CeCaSi (No. 129) was studied in ML-r2SCAN, where its interband ε2 (1.5 eV) equals 14.0.